Rough figures, taken from calculations and perturbed at random

beta-gallium sesquioxide, oxygen–hafnium complex (O_{i}–Hf_{Ga})
functional: approximate HSE06 hybrid DFT
(2+/1+) defect level below the bottom of the conduction band: 3.1 eV